Neural-network predictions

Crystal  Space group  Functional  Remark  Result
TmZr3N5  P-1  ML-r2SCAN+rVV10  -  formation energy -1.95 eV per atom
tetragonal CuInSe2(110)/cubic HoTl(111) junction  -  ML-r2SCAN+rVV10  this method failed a lab check  interfacial work of separation 1.96 J m⁻²